Surrogate-model predictions

orthorhombic NiSb2 (010) on top of rhombohedral TlSbTe2 (11-20) by estimated r2SCAN+rVV10 (remark: this method failed a lab check: work of separation) => ideal work of separation (W_sep) 0.52 J/m²
monoclinic LaVO4 (001) on top of cubic BaTe (100) by estimated r2SCAN+rVV10 => ideal work of separation (W_sep) 0.68 J/m²